ML-r2SCAN with HSE06's shift gives amorphous Hf45Ca45Sc10 oxynitride with 49% N (remark: a learned potential made the glass; this method failed a lab check) a predicted Tauc gap of 3.25 eV.

ML-r2SCAN with hybrid band edges predicts that amorphous Ho0.7Ta0.3O1.8 on Si (remark: a learned potential made the glass; this method failed a lab check; 4f levels left out) has a conduction-band offset ΔEc (Ho0.7Ta0.3O1.8 relative to Si) of 1.46 eV.

an ML model of a dielectric-dependent hybrid + spin-orbit coupling gives a KNbO3/Ba0.5Sr0.5TiO3 heterostructure grown on NaTaO3(001) (remark: this method failed a lab check) a conduction band offset of Ba0.5Sr0.5TiO3 with respect to KNbO3 of 0.67 eV.

ML-r2SCAN+rVV10 predicts that BaTiO3(11-20) [R3m] covered by TiSi(110) [Pnma], fit 2 (remark: this method failed a lab check) has a work of separation W_sep of 1.63 J m⁻².

ML-HSE06 hybrid DFT predicts that ScB2SbS6 (P63mc, no. 186) has an electronic part of the relative permittivity (εel) of 6.81.

ML-r2SCAN meta-GGA gives amorphous SiO2/HfO2 with a dipole layer of Ga oxide (remark: a learned potential made the glass; this method failed a lab check; the HfO2 is largely crystalline) a ΔVt of 0.134 V.

ML-RPBE predicts that the (11-21) surface of YPdSn (P-62m) has an energy of chlorine adsorption with the revised Perdew–Burke–Ernzerhof (RPBE) functional of -2.13 eV.

ML-r2SCAN meta-GGA predicts that Ca and Ge on each other's sites in CaGeO2 (P4/mmm) (charge: 0) has an antisite pair formation energy (nearby sites) of 0.35 eV.

ML-r2SCAN meta-GGA predicts that Y2Mo3Si4 (P21/c, no. 14) has a predicted E_gap of 0.00 eV.

ML-HSE06 + spin-orbit coupling predicts that an In0.6875Ga0.3125P/Al0.5625Ga0.4375P heterostructure grown on GaAs(001) (remark: this method failed a lab check) has a conduction band offset of Al0.5625Ga0.4375P with respect to In0.6875Ga0.3125P of -0.08 eV.

ML-r2SCAN meta-GGA predicts that Be2ZnCdTe4 (I-42m) has a clamped-ion permittivity ε∞ computed with the r2SCAN functional of 7.36.

ML-r2SCAN meta-GGA predicts that a (132)-oriented surface of Sr2As2O7 (C2/m, no. 12) (from the bulk band edges) has a VBM depth below vacuum of 6.79 eV.

ML-r2SCAN meta-GGA gives YIrSn (Pnma) a Drude plasma energy ħΩ_p of 3.30 eV.

ML-r2SCAN+U+rVV10 predicts that elpasolite Cs2LiCeCl6 has a me* of 35 m₀.

ML-r2SCAN meta-GGA predicts that Pt2Ag4Ga (I4/mmm) has an E_f of -0.15 eV/atom.

ML-r2SCAN+rVV10 gives Si12H14Sb4MnF2N2 (P21/c) a valence-band hole effective mass of 2.31 m₀.

ML-r2SCAN meta-GGA predicts that amorphous Si89Ti11 oxide (remark: a learned potential made the glass) has a DC dielectric constant of 4.30.

ML-r2SCAN+U gives Y4CoCuW2O13 (C2/m) a valence-band hole effective mass of 7.4 m₀.

ML-r2SCAN with HSE06 band edges predicts that an Er-on-Y substitution in Y3ScO6 (Ia-3, no. 206) (remark: further charges may be stable; 4f levels left out) has an acceptor level (0/-) above Ev of 5.21 eV.

ML-r2SCAN meta-GGA gives amorphous Sb87Y11Sc2 oxynitride with 38% N (remark: a learned potential made the glass) a predicted energy gap including band tails of 2.00 eV.

ML-r2SCAN meta-GGA gives NbWB (Cmcm, no. 63) a ħω_p (r²SCAN) of 4.70 eV.

ML-r2SCAN meta-GGA gives a-Si7As10Sb3Se80 (at.%) (remark: a learned potential made the glass) a DC dielectric constant of 9.1.

ML-r2SCAN meta-GGA gives MgCu9Sn2 (P-4m2) an E_f of -0.01 eV/atom.

ML-r2SCAN meta-GGA gives a-(SiO2)0.726(Al2O3)0.191(Ta2O5)0.083 (remark: a learned potential made the glass) an E_form of -2.95 eV/atom.